Estimates for ideal, clean interfaces

Im-3m Ta(111) on I4/mmm La2BiO2(103)
functional: ML-r2SCAN+rVV10
W$_{sep}$: 2.14 J/m2

Fm-3m TaC(100) on Fm-3m TbAs(100)
functional: ML-r2SCAN+rVV10
W$_{sep}$: 1.12 J/m2

Th (100) (Fm$\bar{3}$m)/RbO (013) (Immm)
functional: ML-r2SCAN+rVV10
remark: this method failed a lab check: work of separation
W$_{sep}$: 0.52 J/m2

Ru$_{2}$B$_{3}$ (10$\bar{1}$0) (P6$_{3}$/mmc)/CdSnP$_{2}$ (101) (I$\bar{4}$2d)
functional: ML-r2SCAN+rVV10
remark: this method failed a lab check: work of separation
W$_{sep}$: 2.05 J/m2

NiMnSb (100) (F$\bar{4}$3m)/InGaAs$_{2}$ (100) (P$\bar{4}$m2) [zincblende (110)]
functional: ML-r2SCAN+rVV10
remark: this method failed a lab check: work of separation
W$_{sep}$: 1.87 J/m2

Pd (111) (Fm$\bar{3}$m)/CdCl$_{2}$ (0001) (R$\bar{3}$m)
functional: ML-r2SCAN+rVV10
remark: this method failed a lab check: work of separation
W$_{sep}$: 0.54 J/m2

InTe (100) (Fm$\bar{3}$m)/Pm (0001) (P6$_{3}$/mmc)
functional: ML-r2SCAN+rVV10
W$_{sep}$: 2.1 J/m2

TiSb$_{2}$ (101) (I4/mcm)/MgBr$_{2}$ (0001) (P$\bar{3}$m1)
functional: ML-r2SCAN+rVV10
remark: this method failed a lab check: work of separation
W$_{sep}$: 0.23 J/m2